Estimates from a network trained on simulations for materials that may not exist (not simulated directly).

Q: What does ML-r2SCAN meta-GGA give for the AuAlWO₆(201) surface (space group Pmma, no. 51)?
A: The ionization energy is 7.47 eV.

Q: What does ML-r2SCAN meta-GGA give for Ce₆Ta₆Ga₆Co₂Rh₁₁ (space group P3m1, no. 156)?
A: The predicted band gap Eg is 0.00 eV.